Estimates from a network trained on simulations for possibly hypothetical materials:

SrCaV2O7 in Pnma
functional: ML-DFT-r2SCAN
mh* (DOS): 7.8 m_0

BaCa2MoN4 in Pmn2_1
functional: ML-DFT-r2SCAN
mh* (DOS): 5.4 m_0

Ca10AsO4(PO4)5F2 in Pm
functional: ML-DFT-r2SCAN
mh* (DOS): 11.0 m_0

Sb8H6O6Pb in P-1
functional: ML-r²SCAN+rVV10
mh* (DOS): 3.04 m_0

Sr3Al2P4 in C2/c
functional: ML-DFT-r2SCAN
mh* (DOS): 0.67 m_0

BaFeRuO5 in P-1
functional: ML-r²SCAN+U
mh* (DOS): 5.4 m_0

BeAl2Se4 in I-4
functional: ML-r²SCAN+rVV10
mh* (DOS): 3.38 m_0

MgSO4·5H2O in P-1
functional: ML-r²SCAN+rVV10
mh* (DOS): 14.0 m_0